Properties predicted by machine learning for known or invented materials (not first-principles results)

ML-r2SCAN+rVV10 run on CuZnScS3 in P42/mcm, (001) surface, from the bulk band edges finished: ionization potential = 5.24 eV
ML-DFT-HSE06 run on CoF2 in P-3m1, trigonal, (0001) slab, from the bulk band edges finished: ionization potential = 8.27 eV
ML-DFT-HSE06 run on TlS2Br5 in I4/mcm, tetragonal, (102) slab, from the bulk band edges finished: ionization potential = 6.77 eV
ML-DFT-HSE06 run on Ba2CuO3 in Immm, orthorhombic, (101) slab, from the bulk band edges finished: ionization potential = 2.73 eV
ML-DFT-r2SCAN run on Na6UO6 in R-3, (14-50) surface, from the bulk band edges finished: ionization potential = 3.99 eV
ML-DFT-HSE06 run on Zn2GaTaN4 in Pmn21, orthorhombic, (120) slab, from the bulk band edges finished: ionization potential = 6.27 eV
ML-DFT-r2SCAN run on Dy4B4S11F2 in C2/c, monoclinic, (10-1) slab, from the bulk band edges (remark: 4f levels left out) finished: ionization potential = 6.42 eV
ML-DFT-HSE06 run on Cs7Dy7Mg11HgTe26 in Cmcm, (021) surface, from the bulk band edges (remark: 4f levels left out) finished: ionization potential = 4.92 eV